Machine-learned estimates follow: all values approximate what the named method would give, and none is a calculation or measurement. Some random noise has been added.

The predicted work of separation (relaxed, with the impurity staying on whichever surface gives the lower energy) for Cu(111) on rhombohedral MoB2-type MoB2(10-14) with S at 11.4 atoms per nm² trapped beneath the film (remark: this method has passed no lab check, and failed one on pairs that react), using estimated r2SCAN+rVV10, is 0.97 J/m².
According to estimated HSE06, the pairwise binding energy for zinc-blende GaAs with an extra Zr atom between lattice sites sitting right next to an extra Zn atom between lattice sites (remark: all defects neutral) equals 0.87 eV.
For the minimum segregation energy (interface minus semiconductor interior, at the most favourable site) of substitutional B on the Si site placed at the amorphous Ti0.8B0.2O1.63N0.18-on-SiGe(001) interface (remark: an idealized interface; a learned potential made the glass), estimated r2SCAN yields about 0.0 eV.
Q: What is the estimated HSE06 pair stabilization energy (energy saved by combining two neutral defects into a neutral complex) for substitutional Ta on the Ge site and Ag occupying one Ge site in adjacent positions in the Ge lattice? A: 1.5 eV.
We report the estimated r2SCAN+rVV10 relaxed separation work for an interface holding 1.4e15 Mn atoms per square centimetre between Zn(0001) and LiGaO2(100) (β-NaFeO2 structure) (remark: this method failed a lab check: a work of adhesion's change between two substrates) as about 2.8 J/m2.
If estimated HSE06 is used for an extra Fe atom between lattice sites directly beside one Ge atom in place of a host Ti atom in rutile TiO2, the resulting pair binding energy (energy of the isolated neutral defects minus that of the neutral pair) is about 0.22 eV.
